Properties predicted by machine learning for real and hypothetical materials (not first-principles results):

* melt-quenched amorphous Si13Zn11.5Ti7.1Hf5.6O62.8: ML-r²SCAN+rVV10 (remark: a learned potential made the glass) modulus of elasticity 93 GPa
* Sr3LaWN5 [P21/c]: ML-r²SCAN high-frequency dielectric constant ε_∞ (r2SCAN) 5.58
* Sm9Ga8Fe [I4/mcm]: ML-r²SCAN Drude plasma energy ħΩ_p 1.74 eV
* monolayer PbI2 on Pd(111): ML-r²SCAN+rVV10 with HSE06 band edges (remark: this method failed a lab check) Schottky barrier height for electrons 0.66 eV